Machine-learning estimates, not calculations

| Compound | Method | Remark | Work of separation [J m⁻²] |
|---|---|---|---|
| tetragonal tin monoxide (001) covered by β-Mo2N (001) | ML-r2SCAN+rVV10 | this method failed a lab check: work of separation | 1.13 |
| tetragonal magnesium silicon arsenide (001) covered by fcc aluminum (111) | ML-r2SCAN+rVV10 | this method failed a lab check: work of separation | 1.18 |
| Pm-3m ZrRh3(100) on Pnma SrNbO3(010) | ML-r2SCAN+rVV10 | - | 3.21 |
| tetragonal silver gallium sulfide (103) covered by palmierite-type strontium orthovanadate (01-15) | ML-r2SCAN+rVV10 | - | 1.08 |
| Pd(001) on Ta-ended TaN(10−12) (tungsten carbide structure) | ML-r2SCAN+rVV10 | this method has passed no lab check, and failed one on pairs that react | 4.96 |
| rock-salt protactinium nitride (100) covered by C49 zirconium disilicide (001) | ML-r2SCAN+rVV10 | - | 2.27 |
| tetragonal tungsten trioxide (001) covered by cubic hafnium carbide (100) | ML-r2SCAN+rVV10 | this method failed a lab check: work of separation | 1 |
| I41md TaP(101) on Fm-3m TaC(100) | ML-r2SCAN+rVV10 | - | 2.24 |
| antifluorite diiridium phosphide (110) covered by hexagonal hafnium (0001) | ML-r2SCAN+rVV10 | - | 5.46 |
| Fm-3m Co2FeAl(111) on P4/mmm BaNb4O6(001) | ML-r2SCAN+rVV10 | - | 2.18 |
| cubic gallium arsenide (110) covered by tetragonal zirconium trialuminide (101) | ML-r2SCAN+rVV10 | this method failed a lab check: work of separation | 1.77 |
| cubic sodium fluoride (100) covered by cubic trimolybdenum silicide (100) | ML-r2SCAN+rVV10 | this method failed a lab check: work of separation | 0.64 |